A fitted model's guesses for real and hypothetical materials

ML-r2SCAN meta-GGA run on Y3Al4TlO12 (P63mc) finished: largest effective e_31 of a substrate-clamped film = 0.283 C m⁻²